Estimates, from a fitted model

# ML-estimated band gap [eV]; ML-estimated formation enthalpy [eV per atom]; ML-estimated thermal conductivity [W/(m K)]; ML-estimated atomic volume [Å³]
Lu0.88Tb0.12VO4: 3.70 -3.15 6.8 13.0
Ba0.96Sn0.04Te: 2.93 -1.94 2.45 42
Sn2NiO3: 1.49 -1.37 5.0 15.8
BaAsS3: 2.76 -1.19 1.00 27
LiSe: 1.48 -1.04 1.60 19.8
MgTi2(AsO5)2: 3.24 -2.42 3.20 12.0
Pr2ZnMnO6: 2.02 -2.88 2.32 11.7
K2Tb2Ge3Se9: 2.07 -1.16 0.91 28
CoEu0.01Sc0.99Se3: 0.35 -1.09 2.31 20
PrCuSnS3: 1.56 -1.22 0.75 22
Al0.7B0.3As: 1.83 -0.35 25.0 19.8
Cs0.9K0.1ScSe2: 2.29 -1.83 1.30 29
ordered Zn0.5Hg1.5OCl2: 2.79 -0.94 0.60 22
Rh(SiP)3: 1.68 -0.52 12.9 16.4
Fm-3m Mg2Si0.95P0.05: 0.87 -0.23 5.2 21
P21 Cd2As2Se5: 1.69 -0.34 0.77 25
BiI0.51Br0.49: 0.14 -0.41 0.66 36
Ca1.9Ba0.1CuTeO6: 2.69 -2.17 2.80 12.0
P-4 Zn12Ge17(B4O29)2: 4.83 -2.09 3.22 11.0
K0.94Cs0.06ZnP: 1.74 -0.56 4.17 25
K0.3Rb0.7ScAs2O7: 4.91 -2.23 2.27 15.4
Cc Ag3Nb2BiSe11: 0.90 -0.45 0.52 25
Pna21 PbTlS2: 1.38 -0.37 0.72 27
InBi2S4Br0.25Cl0.75: 1.59 -0.60 0.68 24
P4/mmm Li2PbCl4: 4.05 -1.67 0.73 23
YLiSnS4: 2.30 -1.42 1.62 23
Sr0.1Ba0.9O: 4.16 -2.87 1.29 21
Dy0.92Yb0.08SmO3: 4.72 -3.84 2.02 14.5
BaAl2S4: 5.01 -1.81 1.95 25
Te0.07InSe0.93: 1.22 -0.58 2.47 29
Li0.07Na0.93AsSe2: 1.73 -0.61 0.83 25
GaBiSe3: 1.26 -0.52 0.75 27